Predictions of a model fitted to DFT for real and hypothetical materials (not simulated directly):

monolayer GeSe/CoSi$_{2}$(111) was studied in ML-r2SCAN+rVV10, where its unrelaxed W$_{sep}$ equals 1.22 J/m^2.